These calculated values have been blurred a little, so none is exact.

The entry for LaCrO₃(110) deposited on AlN(11-20) records the approximate r2SCAN+rVV10 work of separation W_sep as about 2.3 J/m2.
The approximate r2SCAN+rVV10 data give the work of separation W_sep for TlSe(100) deposited on rhombohedral InSe(0001) as 0.4 J/m2.
The predicted work of separation W_sep for ZrW₂(110) deposited on rhombohedral GeTe(11-20) (remark: this method failed a lab check: work of separation), using approximate r2SCAN+rVV10, is about 2.82 J/m2.
The value we adopt for the approximate r2SCAN+rVV10 work of separation W_sep of CaF₂(111) deposited on SrGd₂O₄(001) is 2.05 J/m2.
The table lists the approximate r2SCAN+rVV10 work of separation W_sep for C2/m Ni3Sn4(20-1) on Pmn21 WTe2(001) as 0.9 J/m2.
The work of separation W_sep that approximate r2SCAN+rVV10 assigns to Ca(111) on Nb-ended Nb2AlC(0001) (211 MAX structure) is 2.01 J/m2.
Modelling the interface between Au(111) and MgTiO₃(0001) (remark: this method failed a lab check: a work of adhesion's change between two substrates) with approximate r2SCAN+rVV10, one finds that the work of separation W_sep is 0.73 J/m2.
Approximate r2SCAN+rVV10 work of separation W_sep for Fm-3m YSe(100) on P63/mmc Cr2AlC(0001): about 2.6 J/m2.
Next is AlB₂(10-11) deposited on orthorhombic BaTiO₃(100) (remark: this method failed a lab check: work of separation), where approximate r2SCAN+rVV10 puts the work of separation W_sep at 1.81 J/m2.
Property: work of separation W_sep; system: AlAs(110) deposited on InN(11-20); approximate r2SCAN+rVV10 value: about 1.8 J/m2.
The work of separation W_sep for TaNi₃(010) deposited on cubic TaN(100), according to approximate r2SCAN+rVV10, is about 5.08 J/m2.
As for P42/nmc Zn3P2(101) on Fm-3m CaF2(111), the work of separation W_sep with approximate r2SCAN+rVV10 comes out at about 0.61 J/m2.
Note that the approximate r2SCAN+rVV10 work of separation W_sep for CoSi(110) deposited on tetragonal HfO₂(100) (remark: this method failed a lab check: work of separation) is 1.23 J/m2.
